All values below are estimates from a machine-learned model of what the named method would give, not calculations or measurements. Some random noise has been added.

The predicted association energy for neutral pair from neutral constituents (energy released on pairing) for an interstitial Ag atom adjacent to a Cu atom occupying a Ge lattice site in zinc-blende Si0.5Ge0.5 (ordered alloy phase), using ML-predicted HSE06, is 1.5 eV.
The interface segregation energy (lowest-energy interface site minus semiconductor bulk site) that ML-predicted r²SCAN assigns to one H atom in an interstitial position at the interface of Si (001) with an overlayer of Pt5Ga3 (remark: an idealized interface) is -1.1 eV.
[ML-predicted HSE06] The pair binding energy (> 0 is attractive) for neutral defects for Br on Se's site next to interstitial Fe in zinc-blende ZnSe (F-43m) is 0.4 eV.
The entry for interstitial Ru located at the Si (001)/Sb (arsenic type) boundary (remark: an idealized interface) records the ML-predicted r²SCAN energy of segregation (dopant at the optimal interface site minus dopant in the semiconductor) as about -0.49 eV.
In ML-predicted r²SCAN, the bulk-to-interface transfer energy (dopant energy at the best interface site minus that in the semiconductor) associated with one Ta atom in an interstitial position at an interface site in the YSi/SiGe (001) stack (remark: an idealized interface) is -2.6 eV.
Turning to Pt on Zn's site next to Sb on S's site in zinc-blende ZnS (F-43m), the ML-predicted HSE06 pairing energy (energy cost of separating the pair) for neutral pair from neutral constituents amounts to 3.6 eV.
When the Ni–Ba complex (Ni_i–Ba_Sn) in cassiterite (tin(IV) oxide) is treated with ML-predicted HSE06, the binding energy E_b (energy released on pairing) for neutral defects is 4.5 eV.
